Q: What does ML-r2SCAN + SOC give for LaNa(WO4)2 (P-3m1)?
A: The spin splitting Δ_CB is 0.0 meV.